Estimated by a model fitted to DFT

compound, space group, system, method, binding energy of the complex formed via Be_Si(-1) + Ni_i(+1) → Be_Si–Ni_i(0) [eV]
4H-SiC, P63mc, nearest-neighbor pair of a Ni interstitial and a Be atom occupying a Si site, ML-estimated HSE06, 2.46